Estimates, from a fitted model

Columns: ML-estimated volume per atom [Å³ per atom]; ML-estimated shear modulus G [gigapascals]; ML-estimated heat of formation [eV/atom]
TeF6: 15.23 7.7 -2.07
Ba3(SiP2)2: 28.0 27.0 -1.01
CsAlCuF6: 14.82 23.5 -3.09
Zn2C4BrH6O4: 11.60 10.1 -0.75
Cs2Co2SeO5F2: 17.86 15.8 -1.74
EuSbGeO6 (P312): 12.39 67 -2.36
Cr0.9I0.1F2: 13.81 23.7 -2.72
TiIBr: 29.0 12.1 -1.16
CsLaMo2O8: 16.44 22.9 -2.54
MnO8N4Cl2: 15.04 8.2 -0.49
TmAs5O14: 13.19 36.7 -1.79
Sr2B5O9F: 11.08 44.2 -3.03
Zn2IrCl2O3: 16.27 23.7 -1.27
Sc2P4C2NSe17: 27.6 8.0 -0.35
Ca10KGe3H3N4: 20.3 35.1 -0.81
Cd2AsBr2: 28.4 12.0 -0.69
CsTb2Na3Se5: 28.8 18.1 -1.72
CeH12O6Br3 (P2/c): 12.28 9.7 -1.28
VSeO3: 12.97 36.8 -1.65
Cr2GeO4 (Fddd): 11.16 72 -2.05
Sc3AlO: 16.77 70 -1.58
TeS0.4Se0.6O5: 14.40 19.6 -1.09
MnBC5Br2O5: 18.25 8.7 -0.93
Ca2Y2Si4Cl2CO16: 13.98 39.2 -2.97
Ba2HoAl2ClO6: 17.02 41.5 -3.43
K2ZnSi4Se10: 27.0 11.9 -0.85
CeP6: 20.3 31.6 -0.58
Tb(CuTl)3: 19.58 28.3 -0.17
NaCaVS4: 23.1 14.2 -1.37
Ca2FeZrO6: 11.94 75 -2.97
BaH4NClO5: 12.41 9.8 -1.07
Ag2H13C5N2O3: 9.41 8.0 -0.29